A fitted model's guesses for materials that may not exist (not calculations)

formula; space group; system; functional; remark; result
Cr(SO4)2; C2/m; -; ML-r2SCAN+U+rVV10; -; free-carrier plasma frequency 0.8 eV
TaV2CrO9; P3m1; -; ML-HSE06; -; heat of formation -2.5 eV atom⁻¹
PbAuO3; P-1; (001) face; ML-r2SCAN; -; ionization potential 5.6 eV
TiO2 (titanium dioxide); Pbca; Si_i; an ML model of the study of a defect (r2SCAN, against HSE06's band edges); further charges may be stable; defect formation energy at mid-gap under the most favorable growth conditions -2.7 eV
Ru3Ni2Si3; P6_3/mcm; (10-12) face; an ML model of the study of adsorption in HSE06+D4 (starting from r2SCAN+rVV10's structures); -; oxygen adsorption energy E_ads at the HSE06-D4 level -0.5 eV
ZnCdSe2; Pna2_1; Cd_i; ML-r2SCAN+rVV10 with HSE06 band edges; further charges may be stable; donor level (+/0) above E_v 1.8 eV
Sb (antimony); R-3m; dilute solid solution of silicon; ML-r2SCAN+rVV10; -; enthalpy of dissolution of the solute from its elemental form 0.7 eV
LaAlxY1−xO3 (x = 0.75)/LaGaxSc1−xO3 (x = 0.5) heterojunction on a (001) K0.5Na0.5Ta0.5Nb0.5O3 substrate; -; -; an ML model of a dielectric-dependent hybrid + spin-orbit coupling; this method failed a lab check; conduction band step from LaAl0.75Y0.25O3 to LaGa0.5Sc0.5O3 0.4 eV